Estimates, from a fitted model

For each compound: ML-estimated fusion temperature [K]; ML-estimated linear coefficient of thermal expansion [10⁻⁶/K]; ML-estimated bulk modulus B [GPa]
La3NSe3, 1900 11.2 54
Na2CdGeS4, 1100 15.7 33.9
LuAg, 1500 15.3 82
Yb3Tl, 1100 22.9 28.4
InHg2, 370 34.6 42.3
Br3N, 250 36.1 8.0
PdY2, 1300 14.1 67
Lu2Zr, 1700 8.7 57
Cl2Cs4K2O10Zr, 980 36.5 27.0
Nb2Sn2Se7, 1200 13.4 44.4
In2Br, 520 26.1 23.3
tetragonal Nd26Sn9Ru8 (space group P4/mbm), 1300 12.2 57
Ti4Sb3, 1800 12.5 96
Sr2Eu13, 1000 30.5 11.7
RhF4, 520 21.2 25.2
InRbTe2, 1000 25.9 17.4
orthorhombic GeCu2 (space group Pnma), 950 19.4 119
Na3BAs2, 850 27.6 20.7
Dy2Ga, 1500 12.5 61
Cd3Ga2S6, 1300 7.6 52
Cs3LaNd2Br12, 1000 30.2 15.7
Ru5B4, 2000 7.2 312